Calculated results with some random noise added

According to approximate HSE06, Ti occupying one Ga site paired with In substituting for Ga at nearest-neighbour distance in beta-Ga2O3 in C2/m has a complex binding energy with E_F at the conduction band's bottom of -0.11 eV. At the approximate HSE06 level, La at a site normally held by Hf immediately neighbouring a single O vacancy in monoclinic HfO2 in P21/c shows a binding energy (attraction positive) for La_Hf(0) + v_O(+2) → La_Hf–v_O(+2) of 0.58 eV. According to approximate HSE06, gallium at a silicon site paired with sulfur substituting for carbon in 4H-SiC has a charge-conserving binding energy for Ga_Si(-1) + S_C(+2) → Ga_Si–S_C(+1) of 1.65 eV. At the approximate HSE06 level, a complex of B at a Si site and a missing O atom in α-quartz SiO2 shows a complex binding energy, B_Si(-1) + v_O(+2) → B_Si–v_O(+1) of 4.47 eV.